Surrogate-model predictions

compound; method; remark; work of separation [J/m²]
K2PdCl6 (111)/MoSe2 (0001) stack; ML-r2SCAN+rVV10; -; 0.28
Cr3C2 (100)/NdCd (110) stack; ML-r2SCAN+rVV10; -; 3.29
Pmmn TaNi3(010) on Fm-3m Rh(111); ML-r2SCAN+rVV10; -; 5.25
I-42m V3S(110) on R-3m KLaTe2(10-14); ML-r2SCAN+rVV10; this method failed a lab check: work of separation; 0.92